crystal	symmetry	system	method	remark	result
AgAlGe<sub>2</sub>P<sub>4</sub>	I-42m, tetragonal	-	ML-HSE06+D3	-	formation energy -0.15 eV per atom
Bi2TeS2	R-3m	neutral S vacancy, S-rich	ML-r2SCAN+rVV10	-	formation energy 1.83 eV
(010)-oriented Cs<sub>2</sub>NiBi surface	Cmcm, orthorhombic	from the bulk band edges	ML-hybrid DFT (HSE06)	-	ionization energy 2.05 eV
(20-21)-oriented SbSiSe<sub>3</sub> surface	P-31m, trigonal	-	ML-RPBE	-	adsorption energy of H by RPBE 0.84 eV
Fr<sub>6</sub>Ca<sub>5</sub>GaBr<sub>18</sub>	P-1, triclinic	-	ML-r2SCAN+rVV10	-	bulk modulus 18.8 GPa
Ti(0001) coating on BeO(11−20) (wurtzite type)	-	-	ML-r2SCAN+rVV10 with HSE06 band edges	-	electron barrier 4.50 eV
(100)-oriented Zn<sub>11</sub>In<sub>8</sub> surface	Pnma, orthorhombic	-	an ML model of the study of adsorption in HSE06 (starting from r2SCAN+rVV10's structures)	-	adsorption energy of O by HSE06 0.43 eV
Cs<sub>2</sub>YHo<sub>3</sub>Te<sub>6</sub>	P4/mnc, tetragonal	-	ML-DFT (r2SCAN)	-	phonon-limited resistivity at 300 K 54 μΩ cm
film of Mo<sub>2</sub>GaC(0001) (P6<sub>3</sub>/mmc) on Ge(100) (Fd-3m), fit 2	-	-	ML-r2SCAN+rVV10	this method failed a lab check	work of separation 3.46 J/m²
(110)-oriented Ca<sub>2</sub>HfTiGe<sub>2</sub>O<sub>10</sub> surface	P-1, triclinic	from the bulk band edges	ML-hybrid DFT (HSE06)	-	ionization energy 8.22 eV
W<sub>2</sub>Rh<sub>9</sub>Ga	P4/mmm, tetragonal	-	ML-DFT (r2SCAN)	-	formation energy -0.32 eV per atom
Ta<sub>8</sub>V<sub>2</sub>Ge<sub>4</sub>P<sub>2</sub>S<sub>5</sub>	P-6m2, hexagonal	-	ML-DFT (r2SCAN)	-	estimated band gap 0.00 eV
In<sub>x</sub>Ga<sub>1−x</sub>As (x = 0.125)–In<sub>x</sub>Al<sub>1−x</sub>P (x = 0.125) heterointerface, pseudomorphic on GaAs(001)	-	-	ML-HSE06 + spin-orbit coupling	this method failed a lab check	hole barrier from the first layer into the second 0.92 eV
Ca<sub>3</sub>In<sub>11</sub>	Immm, orthorhombic	calcium diffusion via vacancies, path: the easiest	ML-r2SCAN on a learned potential's paths	-	migration barrier 1.31 eV
SiYTaAlO<sub>x</sub>N<sub>y</sub> glass (Si:Y:Ta:Al = 39:32:19:10, O:N = 84:16)	-	-	an ML model of a learned potential	-	density 4.69 g/cm³
Sr<sub>3</sub>Ca<sub>9</sub>La<sub>2</sub>ZnRh<sub>2</sub>	Cm, monoclinic	-	ML-DFT (r2SCAN)	-	estimated band gap 0.00 eV
(102)-oriented Ir<sub>3</sub>InSn<sub>2</sub> surface	P4/mmm, tetragonal	-	ML-DFT (r2SCAN)	-	surface energy 1.13 J/m²
LaSmHfSbS<sub>5</sub>	P1, triclinic	-	ML-DFT (r2SCAN)	-	formation energy -1.85 eV per atom
Sc<sub>5</sub>Si<sub>3</sub> contact to Si(100), with interfacial Er	-	-	ML-r2SCAN with HSE06 band edges	this method failed a lab check; 4f levels left out	electron barrier 0.13 eV
indium (In)	P6<sub>3</sub>/mmc, hexagonal	dilute-limit Al incorporation	ML-DFT (r2SCAN)	-	heat of solution from its element 0.54 eV
CaS(100) (Fm-3m)/TiS<sub>3</sub>(001) (P2<sub>1</sub>/m) heterointerface	-	-	ML-r2SCAN+rVV10 with HSE06 band edges	-	valence offset (film less substrate) 0.33 eV
(11-2)-oriented TiTeO<sub>5</sub> surface	C2/c, monoclinic	from the bulk band edges	ML-DFT (r2SCAN)	-	ionization energy 7.99 eV
β-Al<sub>0.25</sub>In<sub>0.25</sub>Ga<sub>1.5</sub>O<sub>3</sub>–β-(Al<sub>x</sub>Ga<sub>1−x</sub>)<sub>2</sub>O<sub>3</sub> (x = 0.25) heterointerface, pseudomorphic on β-Al<sub>0.25</sub>Ga<sub>1.75</sub>O<sub>3</sub>(010)	-	-	an ML model of a dielectric-dependent hybrid + spin-orbit coupling	this method failed a lab check	hole barrier from the first layer into the second -0.04 eV
RbGeAsS	Pca2<sub>1</sub>, orthorhombic	-	ML-r2SCAN+rVV10	-	bulk modulus 24.2 GPa